Approximate values from a learned model for real and hypothetical materials (not simulated directly):

formula; symmetry; system; method; remark; result
amorphous Te34As15S51; -; -; ML-DFT-HSE06; a learned potential made the glass; estimated Eg excluding tail states 1.8 eV
CaAlN; P4/nmm; -; ML-DFT-r2SCAN; -; ωp 4.0 eV
triclinic As₂O₇Sr₂; P1̄; -; ML-DFT-HSE06; -; estimated electronic band gap 5.5 eV
trigonal Al₅As₅K₃P; P3̄m1; -; ML-r²SCAN+rVV10; -; shear modulus G 30 GPa
MgZn3Te4; P-4m2; (114) surface; ML-r²SCAN+rVV10; -; VBM depth below vacuum 5.6 eV
GaCu3Co4O12; Im-3; at 300 K; ML-r²SCAN+U; -; isotope-pure lattice thermal conductivity (LTC) 13 W/(m·K)
glassy Sc₀.₄₉Si₀.₄₃Ti₀.₀₈O₀.₉₅₂N₀.₅₃₅; -; -; an ML model of a learned potential; -; density 3.4 g cm⁻³
Ca5Ge2N6; C2/c; (110) surface; ML-DFT-r2SCAN; -; specific surface energy 1.1 J m-2
hexagonal NiAs(101̄0) on a tetragonal ZnSiAs₂(110) substrate; -; -; ML-r²SCAN+rVV10; this method failed a lab check; work of separation 1.0 J m-2
CaV2O6; C2/m; F on O's site, in the growth that favours it most; ML-r²SCAN with HSE06 band edges; further charges may be stable; formation energy ΔEf with the Fermi level at the center of the bandgap 0.0 eV
Ta2Ni3Ge; P-6m2; -; ML-DFT-r2SCAN; -; shear modulus G 108 GPa
trigonal SrSb₂O₆(112̄0)/orthorhombic Cs₂P₃(001) junction; -; -; ML-r²SCAN+rVV10 with HSE06 band edges; -; ΔEv (film relative to the substrate) -4.3 eV
glassy Si₀.₆₄Y₀.₂₉Sc₀.₀₇O₁.₀₀₇N₀.₅₄₂; -; -; ML-DFT-r2SCAN; a learned potential made the glass; energy of formation (E_form) -2.5 eV atom⁻¹
triclinic C₆H₆AgClN₄O₄; P1̄; vanadium-on-H substitution; ML-DFT-HSE06; further charges may be stable; charge-state transition level (1+/0) referenced to the VBM 1.7 eV
BaBAlO4; P212121; (110) surface; ML-DFT-r2SCAN; -; VBM depth below vacuum 5.2 eV
a-Fe₄₇Co₂₁Sr₁₄B₁₈; -; -; ML-DFT-r2SCAN; "a learned potential made the glass; the modulus is about 15% above a fully relaxed glass's"; Young modulus 87 GPa
tetragonal O₆Rh₂U; P4₂/mnm; -; ML-DFT-r2SCAN; without LO-TO splitting; highest-frequency Γ mode without LO–TO splitting 733 cm⁻¹
tetragonal LaSSe; I4/mmm; -; ML-DFT-HSE06; -; estimated electronic band gap 0.0 eV
LuSi in contact with β-Ga₂O₃(001); -; -; ML-r²SCAN with HSE06 band edges; this method failed a lab check; electron Schottky barrier -0.1 eV
Mo2PdB2; P4/mbm; Pd and Mo on each other's sites, charge: 0; ML-DFT-r2SCAN; -; close anti-site pair energy 2.1 eV
hexagonal Au₂Fe₄SbV; P6/mmm; -; ML-DFT-r2SCAN; -; ωp 3.7 eV
Al with Sn in solid solution (700 K); -; -; ML-DFT-r2SCAN; -; grain boundary segregation free energy -0.7 eV
monoclinic CuLaS₂; P2₁/c; Zr-on-La substitution (Zr_La); ML-DD-RSH-CAM; further charges may be stable; charge-state transition level (1+/0) referenced to the VBM 2.0 eV
Sc₂Se₂Te bilayer; -; -; ML-r²SCAN+rVV10; this method failed a lab check; work of separation 0.29 J m-2